Estimates from a network trained on simulations for known or invented materials (not calculations).

With ML-r2SCAN meta-GGA, we obtain for Ca₄ZrCo₄P₄Au₃ (P4/nmm) an E_f of -0.87 eV/atom.
Calculations on Li₄HfTe₄ (I4̄2m) with ML-r2SCAN+rVV10 yield an E_f of -1.00 eV/atom.
Calculations on Ru in dilute solid solution in Sn (I4₁/amd) with ML-r2SCAN meta-GGA yield a heat of solution with respect to the pure elemental solute of 0.96 eV.
With ML-r2SCAN+rVV10, we obtain for Cu3Au(111) on ScB2(10−11) (aluminium diboride structure) (remark: this method failed a lab check) an interfacial work of separation of 2.89 J/m^2.
With ML-r2SCAN with HSE06 band edges, we obtain for ZrIr₃ on top of ZnO(0001̄) (remark: this method failed a lab check) a Schottky barrier to the conduction band of 0.19 eV.
Calculations on Ag in dilute solid solution in Ir (P6₃/mmc) with ML-r2SCAN meta-GGA yield a heat of solution with respect to the pure elemental solute of 1.55 eV.
Calculations on Ge/In₀.₁₂₅Ga₀.₈₇₅As₀.₆₈₇₅P₀.₃₁₂₅, coherently strained to (001)-oriented GaP₀.₇₅Sb₀.₂₅ with ML-HSE06 with spin–orbit coupling (remark: this method failed a lab check) yield a conduction band discontinuity ΔEc (positive if higher in In₀.₁₂₅Ga₀.₈₇₅As₀.₆₈₇₅P₀.₃₁₂₅) of 0.03 eV.
With ML-HSE06 hybrid DFT, we obtain for ScTiO₃ (Cc) a predicted bandgap energy of 1.78 eV.